Rough figures, taken from calculations and perturbed at random.

For reference, the approximate r2SCAN+rVV10 with HSE06 band edges valence band offset (WS₂ relative to PtSe₂) for PtSe2 on WS2 (remark: this method failed a lab check: barrier for holes) is about -0.14 eV.
The approximate r²SCAN data give the relative energy of the most stable configuration found at 4.0 Å separation (q = 0, closest pair set to zero) for the Al–F complex (Al_Si–F_O) in sinoite (disilicon dinitride oxide) as about 1.07 eV.
The approximate r2SCAN+rVV10 with HSE06 band edges number for the conduction band offset (In₂Se₃-tet relative to MoSi₂N₄) of In2Se3-tet on MoSi2N4 is -0.1 eV.
For the B–F complex (B_Si–Fᵢ) in diamond cubic silicon, approximate HSE06 gives the binding energy of the complex (positive means attraction) for B_Si[−] + Fᵢ[+] ⇌ (B_Si-Fᵢ)[0] as about 0.6 eV.
The approximate r²SCAN functional places the max. ETS over solute jumps for diffusion of Ni-site Ti via Ni vacancies in fluorite-type nickel disilicide (remark: In r2SCAN the search met a form with two or more host atoms on other elements' sites, 1.3 eV under the path's top; The r2SCAN search in 96 sites also met a path whose top is at only about 2.2 eV) at about 2.6 eV.
For the S–H complex (S_Ge–Hᵢ) in germanium-I, the approximate HSE06 binding energy of the complex (positive means attraction) for neutral pair from neutral constituents is about 1.78 eV.
Applied to a substitutional Pb impurity (Ge or Si site) at the Si₀.₅Ge₀.₅-on-Si(001) interface (1.69×10¹⁴ per cm²) (remark: the alloy is an ordered stand-in), approximate r²SCAN gives the energy to transfer the dopant from the Si₀.₅Ge₀.₅ interior to the interface as about 0.00 eV.
The approximate HSE06 result for the band offset shift (Al₀.₂₅Ga₀.₇₅N − GaN) of B in place of Al or Ga at the interface of Al0.25Ga0.75N on GaN(0001) (2.85×10¹⁴ per cm²) is about -0.02 eV.
Entry for Snᵢ migration in orthorhombic yttrium fluoride (charge state +4): approximate r²SCAN upper bound for the barrier height of long-range 3-D migration = 1.91 eV.
If you need the E_seg relative to the bulk for B for Si in plane 3 (site 1, with 4 Si as neighbours) at a contact of amorphous Ti0.50Si0.50 on Si, sample 25, approximate r2SCAN (Ansatz, unrelaxed) gives about -0.5 eV.
For reference, the approximate HSE06 binding energy of the complex (positive means attraction) for neutral pair from neutral constituents for the C–O complex (C_P–O_P) in ZB indium phosphide is about 1.67 eV.
